Properties predicted by machine learning for possibly hypothetical materials

## chromium diarsenide (space group P6_3/mmc)
ML-DFT-r2SCAN results
abs(P(E_F)): 0 %